Estimated by a model fitted to DFT

crystal; theory; remark; work of separation (WoS) [J/m²]
Cmcm BaZnOS(110) on Pnnm OsSb2(010); estimated r²SCAN+rVV10; -; 1.19
Pm3̄m FeCo (110)/Pn3̄m SiC₂N₄ (110); estimated r²SCAN+rVV10; this method failed a lab check: work of separation; 0.78